Estimates, from a fitted model

For each compound: ML-estimated second-order elastic constant C12 [gigapascals]; ML-estimated thermal conductivity [W/(m K)]; ML-estimated thermal expansion coefficient [ppm/°C]; ML-estimated heat of formation [eV/atom]
Cr0.04Ni0.96 155 75 13.1 0.02
KCsCl2 7.9 1.38 40.4 -2.3
SnC3F5 7.7 1.16 30.7 -1.4
Ca0.05Ba0.95O 49.4 1.47 16.4 -2.9
Mo3Sn6.06Te0.94 68 3.62 12.3 -0.10
Ba3HCl7 19.5 1.05 27.5 -2.6
Al0.8Co6.32W0.66Mo0.22 162 17.7 11.2 -0.08
scandium tellurate (Sc2TeO6) 149 13.2 5.4 -2.8
Mo3N 186 18.5 6.5 -0.23
N5Si2.7Al0.3 147 36.7 2.7 -1.0
CuGaMn2 [Fm-3m, cubic] 98 11.0 18.3 -0.15
Ag0.91Au0.09 [Fm-3m, cubic] 93 294 18.4 -0.01
Li2CaAlTlSe4 20.8 0.83 17.2 -1.3
Ga0.9Al0.1F3 13.7 6.8 21.3 -3.1
Tl2SBr6 14.2 0.51 34.2 -0.49
Ni2SiS4 [Fd-3m, cubic] 73 3.79 12.6 -0.62
Cs2SnAgBr6Cl 14.0 0.363 32.4 -1.3
AgRh 148 58 12.0 0.19
Ru0.9Ir0.1O2 156 25.7 5.8 -1.1
CuC3 43.4 22.2 9.2 0.52
Zn3O 63 13.6 17.0 -0.64
Sr2HCl3O 25.5 1.46 21.3 -2.6
SbSe 26.2 1.03 18.4 -0.23
V0.93Cr0.07 126 26.5 8.6 -0.02